Surrogate-model predictions

{"compound": "monoclinic HfO2", "system": "Nb substituting for Hf next to an extra, interstitial F atom", "method": "estimated HSE06", "binding energy when E_F lies at mid-gap [eV]": 0.35}
{"compound": "low quartz (SiO2)", "system": "selenium substituting for oxygen beside substitutional lithium on the silicon sublattice", "method": "ML-HSE06", "fixed-charge binding energy (q = -3) [eV]": 1.02}
{"compound": "silicon", "system": "Ag on Si's site next to interstitial Na", "method": "ML-HSE06", "binding energy (positive if they attract) (between neutral defects) [eV]": 1.14}
{"compound": "alpha-GaN", "system": "F substituting for N paired with interstitial Ga", "method": "ML-HSE06", "stabilization energy of the pair in F_N(+2) + Ga_i(+1) → F_N–Ga_i(+3) [eV]": 0.29}
{"compound": "corundum (Al2O3)", "system": "Li_i defect in the first coordination shell of one Ga atom in place of a host O atom", "method": "estimated HSE06", "binding energy (positive if they attract) (Ga_O(+1) + Li_i(+1) → Ga_O–Li_i(+2)) [eV]": 0.12}
{"compound": "3C-SiC", "space_group": "F-43m", "system": "Au replacing a C atom next to B in place of one Si atom", "method": "estimated HSE06", "equilibrium binding energy at the valence band's top [eV]": 2.39}